Estimates, from a fitted model

# ML-estimated band gap E_g [electron volts]; ML-estimated volume per atom [Å³]; ML-estimated highest optical phonon frequency [cm-1]; ML-estimated compression modulus [gigapascals]
Zn0.92Be0.08PS3 | 3.40, 20.6, 638, 33
RbZn4Sb3 | 0.39, 26.7, 181, 30
Rb0.9Na0.1H | 4.55, 26.5, 696, 11
KLuO2 (R-3m) | 5.98, 15.27, 495, 90
KPr(WO3)2 | 0.88, 12.88, 776, 170
Co0.85Mn0.15P3 | 0.28, 14.22, 499, 150
InAlSe3 | 2.33, 26.6, 413, 34
Rb1.56Ni0.56Ti7.44O16 | 2.60, 12.33, 917, 140
YCo3P4S13 | 1.95, 20.6, 603, 33
Cd0.1Zn0.9S (F-43m) | 3.42, 20.3, 326, 74
CsMgAsS4 | 2.71, 28.3, 465, 18
FePbO2 | 1.59, 15.48, 579, 61
Fe0.8CuNi1.2O3 | 1.45, 10.38, 623, 160
Li3H2AsS11 | 2.56, 19.62, 1192, 17
Tb3S5AsBr2 | 2.33, 24.5, 367, 45
Cs2PdO2 | 1.77, 21.7, 525, 50
K0.02GaAg0.98O2 | 2.60, 12.29, 680, 170
B0.97Ge0.03 | 1.73, 7.73, 1154, 190
Ca2Ta3Sn2F27 | 6.59, 14.50, 756, 32
Cs0.9Rb0.1HgBr3 | 2.99, 37.2, 200, 19
Pb0.93Cd0.07I2 | 2.45, 41.0, 116, 15
Ba2GeP2 | 0.95, 29.5, 328, 41
Er2I5 | 1.81, 39.6, 164, 17
K10Zn4Sn4O17 | 3.45, 16.46, 674, 59